Machine-learning estimates, not calculations

- m-HfO2, complex of a Mo substitutional on Hf and an O-site vacancy: ML-HSE06 binding energy (positive if they attract) (Mo_Hf(-1) + v_O(-1) → Mo_Hf–v_O(-2)) 1.44 eV
- MgO, complex of a Ni substitutional on Mg and a P substitutional on O: ML-predicted HSE06 binding energy (positive if they attract) (between neutral defects) 1.12 eV